# ML estimates for real and hypothetical materials (not simulated directly)

Q: What does ML-HSE give for NaRhGeO$_{4}$ (No. 74)?
A: The birefringence is 0.263.

Q: What does ML-HSE give for KTmS$_{2}$ (No. 166)?
A: The birefringence is 0.217.